Estimates, from a fitted model

# ML-estimated T_m [kelvin]; ML-estimated total thermal conductivity [W/(m K)]; ML-estimated Debye temperature [K]
Pt3Al7, 1600 44.3 387
Tm2MnO4, 2200 4.11 395
YbAg1.92Pd0.08, 970 41.7 183
CsRb2CoF6, 970 1.01 222
ReF4, 670 2.73 245
CsGa (Pm-3m), 730 2.22 132
Co2S3 (I2_13), 1300 6.9 458
K3DyCl6, 1000 1.18 194
KMg2, 690 27.5 255
YbPtPb4, 950 17.1 137
TlTe2Cl5, 520 0.59 140
Zn3Bi2, 730 1.81 158
Rb9Na2Nd3Ho2F26, 1200 1.03 262
Nb2Ta, 2800 40.5 259
K3TbH6, 960 2.61 313
Rb4Br8W, 770 0.58 120
HfOSe3, 1200 1.58 189
In10H4N4O4, 950 4.83 290
K8ZrO6, 1300 1.73 325
Hg0.934Ba1.9Sr0.1CuO4.11, 1500 1.83 259
Tm26Ru8Sn9, 1600 3.12 210
Cd2Si, 850 7.4 273
K2LaI5 (Pnma), 820 0.51 127
Br5B3, 360 2.24 133